Estimates for ideal, clean interfaces

ML-predicted r2SCAN+rVV10 predicts that NbP(101) on a Pd2Ge(11-21) substrate has a work of separation of 2.7 J/m². ML-predicted r2SCAN+rVV10 gives Ti2GaN(0001) on a Cu(110) substrate a work of separation of 4.2 J/m². ML-predicted r2SCAN+rVV10 gives I41/amd YSi2(001) on F-43m VFeSb(110) (remark: this method failed a lab check: work of separation) a work of separation of 2.9 J/m². ML-predicted r2SCAN+rVV10 predicts that a Rh(001) coating on YB-terminated YB2(11−21) (remark: this method has passed no lab check, and failed one on pairs that react) has a work of separation of 4.9 J/m².